Approximate values from a learned model (not simulated directly).

Formula, Space group, Case, Theory, Electron affinity [eV]
MnIn3Ga3Se10S2, R3m, "(11-20) surface, from the bulk band edges", ML-r2SCAN, 5.34